# Values estimated by a neural network for real and hypothetical materials (not simulated directly)

an ML model of a dielectric-dependent hybrid + spin-orbit coupling gives CaₓPb₁₋ₓGeO₃ (x = 0.5)/KTaO₃, pseudomorphic on LSAT(001) (remark: this method failed a lab check) a hole barrier from the first layer into the second of 1.3 eV.